## InGaP<sub>2</sub>(110) with a NbGa<sub>3</sub> overlayer
ML-r2SCAN results
γ<sub>int</sub>: 0.99 J/m2

## BaSi on AlN(000-1)
ML-r2SCAN results
γ<sub>int</sub>: 1.68 J/m2

## Si(110) with a NbPt<sub>2</sub> overlayer, with interfacial Sb
ML-r2SCAN results
γ<sub>int</sub>: 0.18 J/m2

## InAs(001) with a TiRh<sub>3</sub> overlayer
ML-r2SCAN results
γ<sub>int</sub>: 0.56 J/m2

## c-BN(001) with a LuB<sub>2</sub> overlayer
ML-r2SCAN results
γ<sub>int</sub>: 3.61 J/m2

## Si(111) with a Ta<sub>3</sub>B<sub>4</sub> overlayer, with interfacial Mg
ML-r2SCAN results
γ<sub>int</sub>: 1.45 J/m2

## GaN(0001) with a ScGa<sub>2</sub> overlayer
ML-r2SCAN results
γ<sub>int</sub>: 0.54 J/m2

## 4H-SiC(0001) with a RhO<sub>2</sub> overlayer
ML-r2SCAN results
γ<sub>int</sub>: -4.72 J/m2

## RhTe on ZnO(10-10)
ML-r2SCAN results
γ<sub>int</sub>: 1.03 J/m2

## Sc3RuC4 on InAs(110)
ML-r2SCAN results
γ<sub>int</sub>: -0.19 J/m2

## ZnSe(001) with a LaIr<sub>2</sub> overlayer
ML-r2SCAN results
γ<sub>int</sub>: -0.34 J/m2

## ZnO(10-10) with a ScSn<sub>2</sub> overlayer
ML-r2SCAN results
γ<sub>int</sub>: -2.63 J/m2

## diamond(110) with a ZrVSi overlayer
ML-r2SCAN results
γ<sub>int</sub>: 3.49 J/m2

## Si(110) with a ZrNi<sub>3</sub> overlayer, with interfacial Au
ML-r2SCAN results
γ<sub>int</sub>: 0.26 J/m2

## HfRh on AlAs(001)
ML-r2SCAN results
γ<sub>int</sub>: 0.58 J/m2

## GaAs(110) with a LaIr<sub>2</sub> overlayer
ML-r2SCAN results
γ<sub>int</sub>: 0.20 J/m2

## α-Ga<sub>2</sub>O<sub>3</sub>(0001) with a Cu overlayer
ML-r2SCAN results
γ<sub>int</sub>: 1.78 J/m2

## GaSb(110) with a TiAl<sub>3</sub> overlayer
ML-r2SCAN results
γ<sub>int</sub>: 1.13 J/m2

## c-BN(110) with a Nb<sub>3</sub>Ge overlayer
ML-r2SCAN results
γ<sub>int</sub>: 3.41 J/m2

## ZnS(001) with a Nb<sub>3</sub>Sn overlayer
ML-r2SCAN results
γ<sub>int</sub>: 0.50 J/m2

## W on BeTe(001)
ML-r2SCAN results
γ<sub>int</sub>: 2.41 J/m2

## TaS2 on 6H-SiC(000-1)
ML-r2SCAN results
γ<sub>int</sub>: 1.48 J/m2

## ZnTe(110) with a WB overlayer
ML-r2SCAN results
γ<sub>int</sub>: 2.01 J/m2

## AlP(001) with a Gd<sub>5</sub>Si<sub>3</sub> overlayer
ML-r2SCAN results
γ<sub>int</sub>: -0.29 J/m2

## AlGaN<sub>2</sub>(10-10) with a VPt<sub>3</sub> overlayer
ML-r2SCAN results
γ<sub>int</sub>: 1.64 J/m2

## GaN(0001) with a WB overlayer
ML-r2SCAN results
γ<sub>int</sub>: 2.10 J/m2

## ZnO(0001) with a HfAl<sub>3</sub> overlayer
ML-r2SCAN results
γ<sub>int</sub>: -3.88 J/m2

## AlGaSb<sub>2</sub>(110) with an YGa overlayer
ML-r2SCAN results
γ<sub>int</sub>: -0.01 J/m2

## InGaAs<sub>2</sub>(110) with an YGa<sub>2</sub> overlayer
ML-r2SCAN results
γ<sub>int</sub>: 0.30 J/m2

## GaN(000-1) with a MoPt<sub>2</sub>Si<sub>3</sub> overlayer
ML-r2SCAN results
γ<sub>int</sub>: 1.18 J/m2

## F-terminated diamond(110) with a TiSb overlayer
ML-r2SCAN results
γ<sub>int</sub>: -4.04 J/m2

## AlAs(001) with a Ti<sub>5</sub>Ge<sub>3</sub> overlayer
ML-r2SCAN results
γ<sub>int</sub>: 0.74 J/m2